Formula	Space group	Case	Theory	Remark	Result
tetragonal KHfF$_5$	P4$_2$/nmc	-	ML-DD-RSH-CAM with spin-orbit coupling	-	predicted band gap 11.26 eV
monoclinic Mg$_3$B$_6$C$_8$	C2/c	Al substituting for C	ML-r2SCAN with HSE06 band edges	further charges may be stable	transition level above valence band (0/-1) 1.10 eV
monoclinic Ca$_6$Sb$_2$AsP	P2$_1$/c	O substituting for P	ML-HSE	further charges may be stable	transition level above valence band (0/-1) 1.72 eV
Zn3Ge2	R-3m	(11-20) surface	an ML model of the study of adsorption in HSE06 (starting from r2SCAN's structures)	-	adsorption energy of COOH by HSE06 -0.38 eV